{"compound": "AlNi4MnC2", "space_group": "P-3m1", "method": "ML-r2SCAN", "formation energy [eV/atom]": -0.10}
{"compound": "Ba3Sr gate on amorphous alumina", "method": "ML-r2SCAN", "remark": "a learned potential made the glass", "unrelaxed work of separation [J/m²]": 2.49}
{"compound": "amorphous SiO2-HfO2-P2O5 (20.4 mol% HfO2 and 7.5 mol% P2O5, balance SiO2)", "method": "ML-r2SCAN+rVV10", "remark": "a learned potential made the glass", "formation energy [eV/atom]": -3.00}
{"compound": "Li3NbSe4", "space_group": "P-43m", "system": "interstitial Zn", "method": "an ML model of the study of a defect (r2SCAN+rVV10, against HSE06's band edges)", "remark": "further charges may be stable", "defect's formation energy in mid-gap, under the growth that favours it [eV]": 1.86}
{"compound": "amorphous Se64Si19Sb11As6", "method": "ML-HSE06", "remark": "a learned potential made the glass", "predicted gap without tail states [eV]": 2.53}
{"compound": "Zr3Y2N6", "space_group": "C2/m", "system": "neutral N-site vacancy (V(N)), N-rich", "method": "ML-r2SCAN", "formation energy [eV]": 2.82}
{"compound": "VTi3GaCa5Si5O25", "space_group": "P-1", "method": "ML-r2SCAN", "hole mass [m_e]": 5.8}
{"compound": "Sn2Nb5Ti", "space_group": "P-4m2", "method": "ML-r2SCAN", "shear modulus [GPa]": 35.9}
{"compound": "PbIn6Hf(BO3)8", "space_group": "C2/c", "method": "ML-HSE06", "predicted band gap [eV]": 4.15}
{"compound": "(10-11) Pt3MoTb2 surface", "space_group": "R-3m", "method": "ML-BEEF-vdW, on RPBE's structures", "adsorption energy of H by BEEF-vdW [eV]": -0.70}
{"compound": "La2Mg", "space_group": "I4/mmm", "method": "ML-r2SCAN+rVV10", "shear modulus [GPa]": 18.7}
{"compound": "W2Mo2C", "space_group": "R-3m", "method": "ML-r2SCAN", "bulk modulus [GPa]": 310}